Output of a DFT surrogate for materials that may not exist.

ML-r²SCAN run on Hf4Zr6Ru6PtRh (space group No. 189) finished: resistivity–mean free path product along the worst axis = 31 ×10⁻¹⁶ Ω m²
ML-r²SCAN run on Sr2Rh12Si7 (space group P-6) finished: resistivity–mean free path product along the worst axis = 41 ×10⁻¹⁶ Ω m²
ML-r²SCAN+rVV10 run on La7HfMo6Se6 (space group P-1) finished: resistivity–mean free path product along the worst axis = 87 ×10⁻¹⁶ Ω m²
ML-r²SCAN run on CaCuZn2 (space group No. 63) finished: resistivity–mean free path product along the worst axis = 20 ×10⁻¹⁶ Ω m²